{"formula": "Sr4GeTe2", "sg": "P2/c", "case": "at 300 K", "xc": "ML-r2SCAN+rVV10", "frequency below which heat is carried (90%) [cm-1]": 91}
{"formula": "La₂FeSn₃Ge₂", "sg": "#84", "xc": "ML-r²SCAN", "transverse sound speed [km/s]": 2.23}